{"compound": "Pm-3n W(111) on Fm-3m BaTe(100)", "method": "ML-r²SCAN+rVV10", "minimum interfacial distance [Å]": 2.83}
{"compound": "SrCa2Al9Ag6", "space_group": "P4mm", "method": "ML-r²SCAN", "volume-normalized absorption cross section of a small nanosphere in water (700–1350 nm) [μm²/μm³]": 5.08}